compound & symmetry & case & functional & remark & result \\
\hline
tetragonal Rb2PtCl4 & P4/mmm & Cl vacancy migration, ion charge: -1, path: the easiest & ML-HSE06 on a learned potential's paths & - & migration barrier E_m 0.50 eV \\
BeIBr & Ima2 & (100) surface & ML-r2SCAN+rVV10 & - & surface energy per unit area 0.16 J/m2 \\
ZnBi2O4 bilayer & - & - & ML-r2SCAN+rVV10 & this method failed a lab check & work of separation 0.448 J/m2 \\
trigonal Pb2Bi2O4S & P-3m1 & - & ML-HSE06 & - & estimated bandgap 1.62 eV \\
hexagonal Mg9Zn2S11 & P63/mmc & - & ML-r2SCAN & - & estimated bandgap 3.04 eV \\
orthorhombic FeCo3 & Pmma & - & ML-r2SCAN & - & ω_p 6.96 eV \\
tetragonal HgH & P4/nbm & - & ML-r2SCAN+rVV10 & - & shear modulus G 8.7 GPa \\
Pn-3m Cu2O(111) on Pnma CuSbS2(001) & - & - & ML-r2SCAN+rVV10 with HSE06 band edges & - & hole barrier from the film into the substrate 0.23 eV \\
β-Ga2O3/β-AlxIn1−xGaO3 (x = 0.5) heterojunction grown on β-Al0.25In0.25Ga1.5O3(010) & - & - & an ML model of a dielectric-dependent hybrid + SOC & this method failed a lab check & hole barrier from the first layer into the second layer -0.19 eV \\
tetragonal Ni9Sn3BiHO18 (110) surface & I-4 & from the bulk band edges & ML-HSE06 & - & ionization potential (IP) 5.92 eV \\
hexagonal Hf & P6/mmm & single gold impurity atom & ML-r2SCAN & - & solution enthalpy referenced to the pure solute element -0.45 eV \\
a-Nb56Ge28Se16 (at.%) & - & - & ML-r2SCAN+rVV10 & a learned potential made the glass & ρ 7.33 g/cc \\
AlAs1−xSbx (x = 0.125)/In0.125Al0.75Ga0.125As0.875P0.125 heterojunction grown on GaAs(110) & - & - & ML-HSE06 + SOC & this method failed a lab check & electron barrier from the first layer into the second layer 0.13 eV \\
tetragonal Mg8Cu4Tc8Bi15Rh5 (201) surface & P4/mbm & - & ML-RPBE & - & RPBE-calculated adsorption energy E_ads for CO -1.77 eV \\
orthorhombic Cs2RbCu6I9 & Cmcm & - & ML-r2SCAN+rVV10 & - & estimated bandgap 2.22 eV \\
orthorhombic Cu5AlSi2 & Pbam & - & ML-PBEsol & - & ρ(300 K) 8.5 micro-ohm cm \\
ZrTe2(0001) on a PbTe(100) substrate & - & - & ML-r2SCAN+rVV10 with HSE06 band edges & this method failed a lab check & n-type barrier height 0.45 eV \\
amorphous Ti68Si25Lu7 oxide & - & - & ML-r2SCAN+rVV10 & a learned potential made the glass & ΔE_f -3.24 eV per atom \\
orthorhombic LiAlSiO4 (110) surface & C2221 & - & ML-r2SCAN & - & ionization potential (IP) 6.82 eV \\
SrPTe3 & P21/c & interstitial Ni, in the growth that favours it most & ML-r2SCAN+rVV10 with HSE06 band edges & further charges may be stable & E_form (E_F at midgap) 1.33 eV \\
tetragonal Rb2Mo2O5(SeO3)2 & I41/a & - & ML-HSE06 & - & estimated bandgap 4.39 eV \\
rhombohedral DyOF & - & evaluated at temperature T = 300 K & ML-r2SCAN & - & κ_L (isotopically pure) 7.0 W m⁻¹ K⁻¹ \\
TaC on c-BN(001) & - & - & ML-r2SCAN with HSE06 band edges & this method failed a lab check & n-type barrier height 2.66 eV \\
orthorhombic Rb2Hg3Se2S2 & Pbcn & - & ML-HSE06 & - & estimated bandgap 2.42 eV \\